ML-HSE06 gives N on C's site in Gd4C3 in I-43d (remark: further charges may be stable) a trap level Et − Ev (+/0) of 0.93 eV.
ML-HSE06 gives the Va_{Cl} defect in cubic ErLiCs2Cl6 in Fm-3m, no. 225 (remark: further charges may be stable; 4f levels left out) a trap level Et − Ev (+/0) of 5.04 eV.
ML-DD-RSH-CAM gives the S_{Zn} defect in rhombohedral ordered ZnS0.5Se0.5 in R3m, no. 160 (remark: further charges may be stable) a trap level Et − Ev (+/0) of 0.85 eV.
ML-DD-RSH-CAM predicts that the Ni_{Sn} defect in rhombohedral SnBaF6 in R-3, no. 148 (remark: further charges may be stable) has a trap level Et − Ev (+/0) of 2.37 eV.
ML-r2SCAN with HSE06 band edges predicts that the Cl_{O} defect in cubic TaCoSr2O6 in Fm-3m, no. 225 (remark: further charges may be stable) has a trap level Et − Ev (+/0) of 2.90 eV.
ML-HSE06 predicts that the N_{O} defect in monoclinic P2U2O9 in Cc, no. 9 (remark: further charges may be stable) has a trap level Et − Ev (+/0) of 0.35 eV.
ML-DD-RSH-CAM predicts that the Va_{Se} defect in tetragonal Bi2Te2Se in P-42m, no. 111 (remark: further charges may be stable) has a trap level Et − Ev (+/0) of 0.69 eV.
ML-r2SCAN with HSE06 band edges gives Si on Ga's site in AlGa3N4 in Cm (remark: further charges may be stable) a trap level Et − Ev (+/0) of 3.70 eV.
ML-HSE06 gives W on Ta's site in PdTaBO6 in P42/m (remark: further charges may be stable) a trap level Et − Ev (+/0) of 1.76 eV.
ML-HSE06 predicts that Fr on Br's site in FrCu2BrCl2 in P21/m (remark: further charges may be stable) has a trap level Et − Ev (+/0) of 1.33 eV.
ML-r2SCAN with HSE06 band edges gives a substitutional vanadium impurity at the silicon site in orthorhombic BaSi2O2N2 in Pbcn, no. 60 (remark: further charges may be stable) a trap level Et − Ev (+/0) of 2.43 eV.
ML-r2SCAN with HSE06 band edges gives the Va_{Na} defect in orthorhombic ordered Na0.5Li0.5O in Cmme, no. 67 (remark: further charges may be stable) a trap level Et − Ev (+/0) of 0.57 eV.
ML-HSE06 predicts that the Va_{O} defect in cubic Rb3Y2As3O12 in Ia-3d, no. 230 (remark: further charges may be stable) has a trap level Et − Ev (+/0) of 1.99 eV.
ML-HSE06 gives the P_{Al} defect in tetragonal AlScP2 in P-4m2, no. 115 (remark: further charges may be stable) a trap level Et − Ev (+/0) of 1.33 eV.
ML-HSE06 gives the Sn_{Zn} defect in rhombohedral ZnYPO in R-3m, no. 166 (remark: further charges may be stable) a trap level Et − Ev (+/0) of 1.05 eV.
ML-HSE06 predicts that the S_{i} defect in rhombohedral ordered SnTe0.8S0.2 in R3m, no. 160 (remark: further charges may be stable) has a trap level Et − Ev (+/0) of 0.01 eV.